# Output of a DFT surrogate for real and hypothetical materials

ML-r2SCAN meta-GGA predicts that Cu₂TiS₃ (C2/m) has a bulk modulus K of 68 GPa. ML-r2SCAN meta-GGA predicts that LiTi4N5 (I4/m) has a bulk modulus K of 263 GPa. ML-DFT (PBEsol) predicts that NdCo₂Ge₂ (I4/mmm) has a bulk modulus K of 132 GPa. ML-r2SCAN meta-GGA predicts that NbCrPd₆ (P4/mmm) has a bulk modulus K of 187 GPa. ML-r2SCAN meta-GGA predicts that Y₈As₄PS₃ (R-3m) has a bulk modulus K of 88 GPa. ML-r2SCAN meta-GGA gives Sc₃PtRh₂ (P4/mmm) a bulk modulus K of 150 GPa. ML-r2SCAN+rVV10 gives La16Ag6Sb6Te2S3N2 (Cmm2) a bulk modulus K of 67 GPa. ML-r2SCAN+rVV10 gives KVO₂(IO₃)₂ (P2₁/c) a bulk modulus K of 29.8 GPa.